Properties predicted by machine learning for possibly hypothetical materials (not calculations)

Q: What does ML-r2SCAN give for Gd6TcO12 [R-3]?
A: The electron effective mass is 5.6 m_e.

Q: What does ML-r2SCAN give for Fr2GaF5 [I-4]?
A: The electron effective mass is 0.46 m_e.

Q: What does ML-r²SCAN+U give for Ra6MnO8 [P-42m]?
A: The electron effective mass is 4.6 m_e.

Task: estimate the ML-r²SCAN+rVV10 result for AgZnGaTe3 [Cm].
Answer: electron effective mass 0.101 m_e

Task: estimate the ML-r²SCAN+rVV10 result for RbGaSe2 [I4/mcm].
Answer: electron effective mass 0.36 m_e

Task: estimate the ML-r2SCAN result for Cs9(CN)2Cl7 [P31m].
Answer: electron effective mass 1.16 m_e

Task: estimate the ML-r2SCAN result for KCa2TcN4 [Pmn21].
Answer: electron effective mass 2.9 m_e

Task: estimate the ML-r²SCAN+rVV10 result for YAg3PdO4 [R3].
Answer: electron effective mass 1.11 m_e

Q: What does ML-r²SCAN+rVV10 give for Sr21LiCaSc14P29 [P-1]?
A: The electron effective mass is 1.25 m_e.

Q: What does ML-r²SCAN+U give for Sr3CuFe2O7 [P-1]?
A: The electron effective mass is 7.3 m_e.

Task: estimate the ML-r²SCAN+U result for Zn3Mn9F16 [P-4m2].
Answer: electron effective mass 0.51 m_e

Q: What does ML-r²SCAN+U give for MgScCrO4 [P4122]?
A: The electron effective mass is 2.9 m_e.

Task: estimate the ML-r2SCAN result for Y2GeO5 [C2/c].
Answer: electron effective mass 0.51 m_e

Q: What does ML-r²SCAN+rVV10 give for melilite-type Sr2MgGe2O7?
A: The electron effective mass is 0.43 m_e.

Task: estimate the ML-r²SCAN+rVV10 result for P10H10N2O7Se2Zn2 [C2/c].
Answer: electron effective mass 2.38 m_e

Task: estimate the ML-r²SCAN+rVV10 result for Sr8Sb4H2O [I4/mmm].
Answer: electron effective mass 0.46 m_e

Task: estimate the ML-r²SCAN+U result for Mn3Sb(VO4)4 [Pm].
Answer: electron effective mass 3.5 m_e

Task: estimate the ML-r²SCAN+U result for CoGa2SiO6 [C2/c].
Answer: electron effective mass 0.41 m_e

Q: What does ML-r²SCAN+U give for Cu(BiO)2(PO4)2 [P21/c]?
A: The electron effective mass is 5.6 m_e.

Q: What does ML-r2SCAN give for Rb3NaMgTe2O9 [C2]?
A: The electron effective mass is 0.52 m_e.

Task: estimate the ML-r²SCAN+rVV10 result for C24H32N10TeO10 [P-1].
Answer: electron effective mass 10.6 m_e

Task: estimate the ML-r²SCAN+rVV10 result for RbTh2P3 [P-3m1].
Answer: electron effective mass 0.51 m_e

Q: What does ML-r²SCAN+U give for RbWP2O7 [P21/c]?
A: The electron effective mass is 1.07 m_e.

Q: What does ML-r²SCAN+rVV10 give for MgAlNOF6 [Ima2]?
A: The electron effective mass is 13.5 m_e.

Task: estimate the ML-r²SCAN+rVV10 result for Ca6P2NBr3 [C2/m].
Answer: electron effective mass 0.58 m_e

Task: estimate the ML-r²SCAN+U result for MgCrCuS3O12 [I-4m2].
Answer: electron effective mass 11.5 m_e

Q: What does ML-r2SCAN give for SrMnF6 [R-3m]?
A: The electron effective mass is 3.6 m_e.

Task: estimate the ML-r2SCAN result for Mg2MnTl3AgF12 [P-1].
Answer: electron effective mass 2.61 m_e

Task: estimate the ML-r²SCAN+rVV10 result for Y(SH)2Cl [P21/m].
Answer: electron effective mass 0.88 m_e

Q: What does ML-r2SCAN give for BaHfF6 [R-3m]?
A: The electron effective mass is 1.85 m_e.

Task: estimate the ML-r²SCAN+rVV10 result for In8MoAs7S32 [I-4].
Answer: electron effective mass 4.2 m_e

Q: What does ML-r2SCAN give for KCdAlP2 [P2/m]?
A: The electron effective mass is 0.36 m_e.